Machine-learning estimates, not calculations

Crystal, Theory, Remark, Result
aluminum(100) on Zr3AlN(010), ML-estimated r2SCAN+rVV10, -, work of separation per unit area 3.46 J m-2
lead tetrafluoride (001) on cadmium uranate (010), ML-estimated r2SCAN+rVV10, -, work of separation per unit area 0.47 J m-2
cerium(111)–rhombohedral perovskite-structured lanthanum aluminate (10−10) interface, ML-estimated r2SCAN+rVV10, this method failed a lab check: a work of adhesion's change between two substrates, interface separation energy 1.95 J m-2
CaGeN2(001) on NaInS2(10-14), ML-estimated r2SCAN+rVV10, -, work of separation per unit area 1.12 J m-2
dimolybdenum nitride (001) on ThGe(100), ML-estimated r2SCAN+rVV10, -, work of separation per unit area 3.64 J m-2
holmium(10-10) on barium magnesium tungstate (100), ML-estimated r2SCAN+rVV10, this method failed a lab check: work of separation, work of separation per unit area 2.99 J m-2
potassium(110)–Zr-terminated aluminium diboride-structured zirconium diboride (0001) interface, ML-estimated r2SCAN+rVV10, "this method has passed no lab check, and failed one on pairs that react", interface separation energy 1.3 J m-2
Pnma Ir2Si(001) on F-43m GaP(110), ML-estimated r2SCAN+rVV10, this method failed a lab check: work of separation, work of separation per unit area 2.71 J m-2